Within ML-r²SCAN shifted to the HSE06 gap, NaCu5S3 (Pmma) is found to have a refractive index at 589 nm of 3.3.
Within ML-r²SCAN+U shifted to the HSE06 gap, the lithium magnesium rhodium oxide Li2Mg3RhO8 (#12) is found to have a refractive index at 589 nm of 2.6.
Within ML-r²SCAN+rVV10 shifted to the HSE06 gap, the strontium indium gallium phosphide Sr6InGa3P8 (#119) is found to have a refractive index at 589 nm of 3.4.
Within ML-r²SCAN shifted to the HSE06 gap + spin-orbit coupling, the barium strontium zinc arsenide BaSrZnAs2 (#36) is found to have a refractive index at 589 nm of 3.7.
MnSnI4 (P2/m) was studied in ML-r²SCAN+U+rVV10 shifted to the HSE06 gap, where its refractive index at 589 nm equals 2.6.
Within ML-r²SCAN+rVV10 shifted to the HSE06 gap, the rubidium thallium barium chloride RbTlBa2Cl6 (#146) is found to have a refractive index at 589 nm of 1.7.
Within ML-r²SCAN+U shifted to the HSE06 gap, V3OF5 (#12) is found to have a refractive index at 589 nm of 1.9.
Within ML-r²SCAN+rVV10 shifted to the HSE06 gap, the cesium europium iodide CsEuI3 (#62) is found to have a refractive index at 589 nm of 1.8.
Cs3MoF7 (P4/mbm) was studied in ML-r²SCAN+U shifted to the HSE06 gap, where its refractive index at 589 nm equals 1.6.
Within ML-r²SCAN shifted to the HSE06 gap, the gallium titanium oxide Ga4Ti5O16 (#12) is found to have a refractive index at 589 nm of 2.2.
PdClH5 (P-1) was studied in ML-r²SCAN+rVV10 shifted to the HSE06 gap, where its refractive index at 589 nm equals 2.0.
Within ML-r²SCAN+rVV10 shifted to the HSE06 gap, ordered Sc0.5Al0.5N (#12) is found to have a refractive index at 589 nm of 2.4.
Within ML-r²SCAN+rVV10 shifted to the HSE06 gap, the potassium strontium uranium sulfide KSr3US6 (#167) is found to have a refractive index at 589 nm of 2.3.
Within ML-r²SCAN+rVV10 shifted to the HSE06 gap, TlKSiS3 (#2) is found to have a refractive index at 589 nm of 2.3.
Ca3AlO3P (#15) was studied in ML-r²SCAN shifted to the HSE06 gap, where its refractive index at 589 nm equals 2.3.
Within ML-r²SCAN shifted to the HSE06 gap, Sr6GdY2Ru3O18 (Fm-3m) is found to have a refractive index at 589 nm of 2.4.